CuTe/SiGe(001) metal-semiconductor junction
functional: ML-r²SCAN
interfacial energy: 0.43 J m⁻²

Y2Au/c-BN(001) metal-semiconductor junction
functional: ML-r²SCAN
interfacial energy: 2.07 J m⁻²

Mo2S3/Si(111) metal-semiconductor junction
functional: ML-r²SCAN
interfacial energy: 0.60 J m⁻²

Pd5B2 on AlGaSb2(110)
functional: ML-r²SCAN
interfacial energy: -0.04 J m⁻²